ML estimates for real and hypothetical materials

When Ca$_3$Bi$_2$O$_6$ (P$\bar{1}$, #2) is calculated with ML-r²SCAN, the distance to the next conduction band is 0.1 eV.

We ran ML-r²SCAN on Sc$_3$Pt$_8$Ge (R3m, #160) and found that its lowest plasmon is 13 eV.

We ran ML-r²SCAN on Am$_2$Pb$_2$Ga$_2$O (I4/mmm, #139) and found that its daylight through a 10 nm film is 21 %.

We ran ML-r2SCAN+rVV10 on a (110)-oriented Li$_3$AlP$_2$ surface (P2$_1$/c, #14) and found that its predicted gap at face is 1.7 eV.

We ran ML-r²SCAN on LuRu$_3$O$_9$ (P2$_1$/m, #11) and found that its distance to the next valence band of its spin is 0.00 eV.

When YMgRu (P$\bar{6}$2m, #189) is calculated with ML-r²SCAN, the reflectance (633 nm) is 63 %.

We ran ML-r²SCAN on MgCoC (P4$_2$/mmc, #131) and found that its magnon bandwidth is 437 meV.

When TiNbNiFe (P4mm, #99) is calculated with ML-r²SCAN, the interband ε2 (2 eV) is 23.

We ran ML-r²SCAN on Cs3AuSe2 (R-3c) and found that its r2SCAN gap without the coupling is 2.4 eV.

When PbCdOCl$_2$ (P2$_1$/c, #14) is calculated with ML-r²SCAN, the bulk over shear modulus is 2.5.

We ran ML-r2SCAN+rVV10 and r2SCAN on ScSbSe$_3$ (P2$_1$/m, #11) and found that its electron polaron binding is 26 meV.

We ran ML-r²SCAN on Y5Al4Ge (P4/mmm) and found that its lowest plasmon is 14 eV.